| crystal | space group | case | functional | remark | result |
|---|---|---|---|---|---|
| Ga4TiO8 | C2/m | Lu on Ti's site, in the growth that favours it most | ML-r2SCAN with HSE06 band edges | further charges may be stable | formation energy for E_F in the middle of the band gap 1.63 eV |
| Bi2Se2S | Pnma | N on Se's site, in the growth that favours it most | ML-r2SCAN+rVV10 with HSE06 band edges | further charges may be stable | formation energy for E_F in the middle of the band gap 2.87 eV |
| zinc(II) oxide | P6₃mc | interstitial hydrogen (Hᵢ) | an ML model of the study of a defect (r2SCAN, against HSE06's band edges) | further charges may be stable | ΔE_f of the defect at midgap under optimal growth conditions for its formation 0.61 eV |
| CaMg₂P₂ | P3̄m1 | magnesium vacancy defect (Vac_Mg), under the most favorable growth conditions for the defect | ML-r2SCAN+rVV10 with HSE06 band edges | further charges may be stable | formation energy for E_F in the middle of the band gap 1.51 eV |
| iron monosilicide | P2₁3 | interstitial hydrogen (Hᵢ) | an ML model of the study of a defect (r2SCAN, against HSE06's band edges) | further charges may be stable | ΔE_f of the defect at midgap under optimal growth conditions for its formation 1.66 eV |
| AlF3 | Cmcm | O on F's site, in the growth that favours it most | ML-r2SCAN with HSE06 band edges | further charges may be stable | formation energy for E_F in the middle of the band gap 1.82 eV |
| germanium | Cmcm | substitutional arsenic (As_Ge), under the most favorable growth conditions for the defect | ML-r2SCAN with HSE06 band edges | further charges may be stable | formation energy for E_F in the middle of the band gap 0.46 eV |
| lutetium orthotantalate | P2/c | interstitial sodium (Naᵢ), under the most favorable growth conditions for the defect | ML-r2SCAN with HSE06 band edges | further charges may be stable | formation energy for E_F in the middle of the band gap 1.28 eV |
| Ca2AgSbSe4 | P2/m | Sm on Ag's site | an ML model of the study of a defect (r2SCAN+rVV10, against HSE06's band edges, with one trapped carrier's self-interaction removed) | further charges may be stable | ΔE_f of the defect at midgap under optimal growth conditions for its formation 0.80 eV |
| ordered ZnAs₀.₅P₀.₅ | P2₁2₁2₁ | arsenic antisite on the phosphorus site (As_P), under the most favorable growth conditions for the defect | ML-r2SCAN+rVV10 with HSE06 band edges | further charges may be stable | formation energy for E_F in the middle of the band gap 0.02 eV |
| MgSn₂O₅ | Cmcm | carbon-on-tin substitution (C_Sn), under the most favorable growth conditions for the defect | ML-r2SCAN with HSE06 band edges | further charges may be stable | formation energy for E_F in the middle of the band gap 2.17 eV |
| HgCd₂Te₂S | C222₁ | mercury vacancy defect (Vac_Hg), under the most favorable growth conditions for the defect | ML-r2SCAN+rVV10 with HSE06 band edges | further charges may be stable | formation energy for E_F in the middle of the band gap 1.38 eV |
| Zn₃TiO₅ | Pc | zinc antisite on the titanium site (Zn_Ti), under the most favorable growth conditions for the defect | ML-r2SCAN with HSE06 band edges | further charges may be stable | formation energy for E_F in the middle of the band gap 1.34 eV |
| BaSb2O6 | P-31m | C on Sb's site, in the growth that favours it most | ML-r2SCAN with HSE06 band edges | further charges may be stable | formation energy for E_F in the middle of the band gap 3.40 eV |
| Ca₂YAgHg₂O₆ | P2₁/m | lithium-on-mercury substitution (Li_Hg) | an ML model of the study of a defect (r2SCAN, against HSE06's band edges) | further charges may be stable | ΔE_f of the defect at midgap under optimal growth conditions for its formation 0.73 eV |
| Mg₃Se₂S | Cc | manganese-on-magnesium substitution (Mn_Mg) | an ML model of the study of a defect (r2SCAN+rVV10, against HSE06's band edges) | further charges may be stable | ΔE_f of the defect at midgap under optimal growth conditions for its formation -0.02 eV |
| Be₂GeON₂ | P4̄m2 | chlorine-on-oxygen substitution (Cl_O), under the most favorable growth conditions for the defect | ML-r2SCAN with HSE06 band edges | further charges may be stable | formation energy for E_F in the middle of the band gap 3.86 eV |
| In3AlAs4 | P-43m | Ag on In's site | an ML model of the study of a defect (r2SCAN+rVV10, against HSE06's band edges) | further charges may be stable | ΔE_f of the defect at midgap under optimal growth conditions for its formation 1.56 eV |
| BiYTe₃ | P2₁/m | strontium-on-yttrium substitution (Sr_Y), under the most favorable growth conditions for the defect | ML-r2SCAN+rVV10 with HSE06 band edges | further charges may be stable | formation energy for E_F in the middle of the band gap 0.28 eV |
| CaSc₂S₄ | Pnma | lithium-on-calcium substitution (Li_Ca), under the most favorable growth conditions for the defect | ML-r2SCAN with HSE06 band edges | further charges may be stable | formation energy for E_F in the middle of the band gap 0.28 eV |
| Ag2BeSnS4 | I-42m, no. 121 | substitutional holmium on the silver site, Δμ at the growth limit of lowest defect ΔHf | ML-r2SCAN+rVV10 with HSE06 band edges | further charges may be stable | formation energy for E_F in the middle of the band gap 2.17 eV |
| Tl₂SnF₆ | P3̄m1 | tin antisite on the thallium site (Sn_Tl), under the most favorable growth conditions for the defect | ML-r2SCAN with HSE06 band edges | further charges may be stable | formation energy for E_F in the middle of the band gap 0.43 eV |
| K₃La₃ZrS₈ | R3̄m | chlorine-on-lanthanum substitution (Cl_La), under the most favorable growth conditions for the defect | ML-r2SCAN with HSE06 band edges | further charges may be stable | formation energy for E_F in the middle of the band gap 2.07 eV |
| CsErCdTe3 | Cmcm | Te vacancy, in the growth that favours it most | ML-r2SCAN+rVV10 with HSE06 band edges | further charges may be stable | formation energy for E_F in the middle of the band gap 1.40 eV |